Machine-learning estimates, not calculations

ruthenium dioxide (101) on iron (100) by surrogate r2SCAN+rVV10 → interface separation energy 3.65 J m-2
gadolinium vanadate (110) on AlGaN2 (110) [wurtzite (10-10)] by surrogate r2SCAN+rVV10 → interface separation energy 1.46 J m-2
LaCd (100) on scandium monosulfide (100) by surrogate r2SCAN+rVV10 → interface separation energy 1.12 J m-2
zirconium monotelluride (10-11) on magnesium (0001) by surrogate r2SCAN+rVV10 → interface separation energy 1.47 J m-2
cerium (001)/sodium fluoride (001) by surrogate r2SCAN+rVV10 (remark: this method failed a lab check: a work of adhesion's change between two substrates) → work of interfacial separation per unit area 0.51 J m-2
PtSn2 (111) on silver (110) by surrogate r2SCAN+rVV10 → interface separation energy 1.75 J m-2
SrTiN2 (001) on magnesium germanium arsenide (001) by surrogate r2SCAN+rVV10 → interface separation energy 0.69 J m-2
platinum(II) sulfide (001) on lanthanum phosphide (100) by surrogate r2SCAN+rVV10 → interface separation energy 1.06 J m-2
magnesium (10-11) on lithium antimonide (111) by surrogate r2SCAN+rVV10 (remark: this method failed a lab check: work of separation) → interface separation energy 0.6 J m-2
gallium phosphide (100) on AlGaAs2 (001) [zincblende (100)] by surrogate r2SCAN+rVV10 → interface separation energy 1.97 J m-2
I4/mmm La2BiO2(103) on I4/mcm RbN3(101) by surrogate r2SCAN+rVV10 (remark: this method failed a lab check: work of separation) → interface separation energy 0.71 J m-2
Pm-3m TbMg(100) on Pm-3m LaPd3(100) by surrogate r2SCAN+rVV10 → interface separation energy 3.45 J m-2